Machine-learning estimates for real and hypothetical materials (not simulated directly)

ML-DFT (r2SCAN) gives BaCaAl in I4mm a bulk resistivity at room temperature of 51 μΩ-cm.
ML-DFT (r2SCAN) gives ThZn$_2$ in P6$_3$/mmc a bulk resistivity at room temperature of 70 μΩ-cm.
ML-DFT (r2SCAN) gives CrSb in Pnma a bulk resistivity at room temperature of 65 μΩ-cm.
ML-DFT (r2SCAN) predicts that Pd3Si in C2/m has a bulk resistivity at room temperature of 24 μΩ-cm.
ML-DFT (r2SCAN) predicts that GdMgAg in P-62m has a bulk resistivity at room temperature of 50 μΩ-cm.
ML-DFT (r2SCAN) predicts that In$_2$Er$_3$Pd$_6$ in C2/m has a bulk resistivity at room temperature of 29 μΩ-cm.
ML-PBEsol + spin-orbit coupling predicts that SrRhGe$_2$ in Cmcm has a bulk resistivity at room temperature of 32 μΩ-cm.
ML-DFT-PBEsol predicts that Np$_2$VAu in P-4m2 has a bulk resistivity at room temperature of 106 μΩ-cm.
ML-DFT (r2SCAN) gives orthorhombic AlBi₃AsPd₁₀ in Cmm2, #35 a bulk resistivity at room temperature of 45 μΩ-cm.
ML-DFT-PBEsol gives Zn$_2$Si$_2$NiRu$_3$ in P-4m2 a bulk resistivity at room temperature of 10 μΩ-cm.
ML-DFT (r2SCAN) gives Ag2BiGeO5 in P-3 a bulk resistivity at room temperature of 104 μΩ-cm.
ML-DFT (r2SCAN) predicts that Sc4Fe7CuSi8 in I4/mmm has a bulk resistivity at room temperature of 47 μΩ-cm.
ML-DFT (r2SCAN) gives ZrCuSn$_2$ in P4/nmm a bulk resistivity at room temperature of 29 μΩ-cm.
ML-DFT (r2SCAN) predicts that Mn6Ga2Ge in C2/m has a bulk resistivity at room temperature of 62 μΩ-cm.
ML-PBEsol + spin-orbit coupling predicts that Y$_6$SnP$_2$Te$_3$ in C2/m has a bulk resistivity at room temperature of 28 μΩ-cm.
ML-DFT (r2SCAN) gives La2PdPt2 in Immm a bulk resistivity at room temperature of 35 μΩ-cm.